crystal & space group & theory & resistivity at 300 K [μΩ cm] \\
\hline
Al2 Ba3 Cu3 K1 Pt3 & No. 59 & ML-r2SCAN & 37.1 \\
Ta4MnAl14Fe3Ag2 & Amm2 & ML-PBEsol + SOC & 71 \\
Cu2 Ge2 Hf3 Zr3 & No. 15 & ML-PBEsol & 130 \\
Co4Pd3 & I4/mmm & ML-PBEsol & 3.40 \\
Cu1 V3 & No. 1 & ML-r2SCAN & 85 \\
Fe4 In4 Sr3 & No. 217 & ML-PBEsol + SOC & 138 \\
In3Ga2 & P4/mbm & ML-r2SCAN & 20.7 \\
Ag4 Ir1 Ti2 & No. 63 & ML-r2SCAN & 39.9 \\
Te2 W1 & No. 11 & ML-r2SCAN & 126 \\
H1 Ho1 Te6 & No. 187 & ML-r2SCAN & 38.2 \\
Bi3Po2S2 & R-3m & ML-r2SCAN & 113 \\
Ba2 In3 Pt1 & No. 8 & ML-PBEsol & 64 \\
Hf6 Ru1 Zn1 & No. 139 & ML-r2SCAN & 51 \\
CoAgAl3 & P3m1 & ML-PBEsol & 8.3 \\
Ge1 Pd1 Sm2 Zn1 & No. 63 & ML-r2SCAN & 79 \\
Ca1 Ga12 Hg6 Mg8 Nb3 & No. 99 & ML-PBEsol + SOC & 26.3 \\
Ga1 Hf1 Y2 & No. 225 & ML-PBEsol + SOC & 92 \\
Hg1 Pr3 Sb2 & No. 146 & ML-r2SCAN & 103 \\
Ir1 Mg3 Y4 & No. 123 & ML-r2SCAN & 37.2 \\
La2Ru2Si & C2/c & ML-PBEsol & 135 \\
As3 Ga2 Sn1 Ti10 & No. 189 & ML-PBEsol + SOC & 69 \\
Nb1 Si1 Zr1 & No. 62 & ML-r2SCAN & 35.5 \\
Ag9 Ba1 Ir2 & No. 191 & ML-r2SCAN & 16.4 \\
Pd1 Si3 Y2 & No. 69 & ML-r2SCAN & 35.3 \\
B2 Mg2 Ru5 Ti1 & No. 127 & ML-r2SCAN & 34.8 \\
Au1 Pd8 Si2 & No. 71 & ML-PBEsol + SOC & 11.9 \\
Al2 B2 Ni3 & No. 65 & ML-r2SCAN & 16.9 \\
Hf3 Mo1 Ta1 & No. 8 & ML-PBEsol & 79 \\
Ni3 Te1 & No. 223 & ML-PBEsol + SOC & 38.6 \\
Co4 Fe1 & No. 87 & ML-PBEsol & 2.72 \\
BaPd2In & R-3m & ML-r2SCAN & 17.3 \\
ScIrCuIn & F-43m & ML-r2SCAN & 22.5 \\